ML-DFT (r2SCAN) predicts that a neutral oxygen vacancy in monoclinic ScSiBO5 in P2_1/c (O-rich conditions) has a formation energy of 6.0 eV.
ML-r2SCAN+rVV10 gives C:H glass (55 at.% C and 45 at.% H, mass density 2.068 g cm⁻³) (remark: a learned potential made the glass) a formation energy of 0.2 eV/atom.